Approximate values from a learned model (not calculations)

crystal & space group & functional & result \\
\hline
TiAgIr$_4$ & P4/mmm & ML-r²SCAN & total density of states (TDOS) at E$_F$ 0.77 per eV per atom \\
Rb2MnTe2 & Ibam & ML-r²SCAN+rVV10 & predicted band gap with SOC 2.48 eV \\